anti-bixbyite magnesium nitride, O on the N site (O_N) by ML-DFT-HSE06 (remark: further charges may be stable) → charge-state transition level (-/0) referenced to the VBM 3.08 eV
Li3O4Br [Cmcm], Br vacancy by ML-DD-RSH-CAM (remark: further charges may be stable) → charge-state transition level (-/0) referenced to the VBM 4.78 eV
AlGa2AsSe3 [P1], O on the Se site (O_Se) by ML-r2SCAN with HSE06 band edges (remark: further charges may be stable) → charge-state transition level (-/0) referenced to the VBM 1.80 eV
GeIrSe [P21], At on the Se site (At_Se) by ML-r2SCAN with HSE06 band edges (remark: further charges may be stable) → charge-state transition level (-/0) referenced to the VBM 0.94 eV
Nb2Se9 [P-1], F on the Se site (F_Se) by ML-DD-RSH-CAM (remark: further charges may be stable) → charge-state transition level (-/0) referenced to the VBM 0.71 eV
Tm3B5O12 [Pmna], N on the O site (N_O) by ML-r2SCAN with HSE06 band edges (remark: further charges may be stable; 4f levels left out) → charge-state transition level (-/0) referenced to the VBM 2.23 eV
ZnP2 (zinc diphosphide) [Pna21], C on the P site (C_P) by ML-DFT-HSE06 (remark: further charges may be stable) → charge-state transition level (-/0) referenced to the VBM 0.43 eV
BaCO3 (barium carbonate) [Pnma], Cl on the O site (Cl_O) by ML-DD-RSH-CAM (remark: further charges may be stable) → charge-state transition level (-/0) referenced to the VBM 5.65 eV
Mg3Se2S [Cc], N on the S site (N_S) by ML-r2SCAN+rVV10 with HSE06 band edges (remark: further charges may be stable) → charge-state transition level (-/0) referenced to the VBM 1.03 eV
CaGa2S4 [Fddd], Ag on S's site by ML-r2SCAN with HSE06 band edges (remark: further charges may be stable) → charge-state transition level (-/0) referenced to the VBM 2.60 eV
GaIn2BiS6 [P21/m], Mg on the Ga site (Mg_Ga) by ML-r2SCAN+rVV10 with HSE06 band edges (remark: further charges may be stable) → charge-state transition level (-/0) referenced to the VBM 0.47 eV
GeO (germanium(II) oxide) [Pca21], C on the Ge site (C_Ge) by ML-r2SCAN+rVV10 with HSE06 band edges (remark: further charges may be stable) → charge-state transition level (-/0) referenced to the VBM 1.82 eV
InZn2AgTe4 [I-42m], Be on the In site (Be_In) by ML-DFT-HSE06 (remark: further charges may be stable) → charge-state transition level (-/0) referenced to the VBM 0.03 eV
ZnBeSi2As4 [I-4], Li on the Zn site (Li_Zn) by ML-r2SCAN with HSE06 band edges (remark: further charges may be stable) → charge-state transition level (-/0) referenced to the VBM 0.04 eV
Al2Sr2O5 [P21/m], Li on the Sr site (Li_Sr) by ML-DFT-HSE06 (remark: further charges may be stable) → charge-state transition level (-/0) referenced to the VBM 0.72 eV
BeGeAs2 [I-42d], Cr on the Ge site (Cr_Ge) by ML-r2SCAN with HSE06 band edges (remark: further charges may be stable) → charge-state transition level (-/0) referenced to the VBM 0.64 eV
GaZn2CuS4 [I-42m], Li on the Zn site (Li_Zn) by ML-DFT-HSE06 (remark: further charges may be stable) → charge-state transition level (-/0) referenced to the VBM 0.19 eV
HfBaN2 [P4/nmm], Sc on the Hf site (Sc_Hf) by ML-r2SCAN with HSE06 band edges (remark: further charges may be stable) → charge-state transition level (-/0) referenced to the VBM 0.30 eV
In2Cu2SeS3 [C2], N on the Se site (N_Se) by ML-r2SCAN with HSE06 band edges (remark: further charges may be stable) → charge-state transition level (-/0) referenced to the VBM 0.16 eV
Al2SnTe4 [I-4], Nb on the Sn site (Nb_Sn) by ML-DFT-HSE06 (remark: further charges may be stable) → charge-state transition level (-/0) referenced to the VBM 1.06 eV
GeS2 (germanium(IV) sulfide) [Fdd2], N on the S site (N_S) by ML-r2SCAN+rVV10 with HSE06 band edges (remark: further charges may be stable) → charge-state transition level (-/0) referenced to the VBM 1.33 eV
InZn2AgS4 [I-42m], N on the S site (N_S) by ML-r2SCAN with HSE06 band edges (remark: further charges may be stable) → charge-state transition level (-/0) referenced to the VBM 0.61 eV
ZnCaSrP2 [Cmc21], Li on the Zn site (Li_Zn) by ML-DFT-HSE06 (remark: further charges may be stable) → charge-state transition level (-/0) referenced to the VBM 0.01 eV
InMg2AgS4 [I-42m], Sc on the Mg site (Sc_Mg) by ML-r2SCAN with HSE06 band edges (remark: further charges may be stable) → charge-state transition level (-/0) referenced to the VBM 2.79 eV